Estimated by a model fitted to DFT

Calculations on Ta on Al's site next to interstitial Li in α-Al2O3 (R-3c) with estimated HSE06 (remark: shallow levels aren't counted) yield a ε(+1/0) referenced to the valence band edge of 6.58 eV. Calculations on Ge on Zr's site next to a vacancy of O in Hf0.5Zr0.5O2 in hafnia's polar orthorhombic form, with Hf and Zr in alternate (001) planes with estimated HSE06 (remark: shallow levels aren't counted) yield a (-1/-2) level measured from the valence band maximum of 4.43 eV. Calculations on a single B atom replacing Hf and substitutional Na on the Hf site side by side in monoclinic HfO2 with ML-HSE06 (remark: shallow levels aren't counted) yield a ε(-2/-4) − E_V of 2.23 eV. With ML-predicted HSE06, we obtain for the first-neighbour pair formed by the Ga_Si substitutional defect and Se substituting for O in α-quartz SiO2 (remark: shallow levels aren't counted) a +3/+1 ionization level above the VBM of 0.91 eV.